Estimated by a model fitted to DFT

tetragonal SrTiO3 (I4/mcm), Hf on Sr's site next to Zr on Ti's site; surrogate hybrid DFT (HSE06); association energy (isolated defects minus complex) for Hf_Sr•• + Zr_Ti× -> (Hf_Sr–Zr_Ti)••: -0.03 eV
diamond cubic Si (Fd-3m), interstitial Co next to interstitial Na; ML-hybrid DFT (HSE06); association energy (isolated defects minus complex) for EF at the CBM: 0.23 eV